Throughout this document, values are a machine-learned model's estimates of what the named functional would produce, not calculations or measurements. Some random noise has been added.

The surrogate HSE06 prediction for the capture energy (drop in energy on adding one neutral interstitial to the neutral cluster) of a single Mn interstitial added to a cluster of four B substituted next to a vacancy in Si (Fd-3m) is 2.0 eV.
For the binding energy (cost of moving the two defects far apart, all species neutral) of silicon containing the Li_Si substitutional defect and the N interstitial as nearest neighbours, surrogate HSE06 yields 2.46 eV.
Modelling Mg occupying one Si site and the Ni_i defect on neighbouring sites in silicon with surrogate HSE06, one finds that the binding energy (neutral pair relative to its separate neutral parts, positive if bound) is about 1.8 eV.
[surrogate HSE06] The total binding energy (neutral cluster relative to all its separate neutral parts, positive if bound) for the vacancy-centred Si2Zn2V cluster in germanium is 1.6 eV.
